Machine-learning estimates, not calculations

{"formula": "YCu5(10-10) [P6/mmm]/Gd2BiO2(001) [I4/mmm] junction", "xc": "estimated r²SCAN+rVV10", "interface separation energy [J m-2]": 2.4}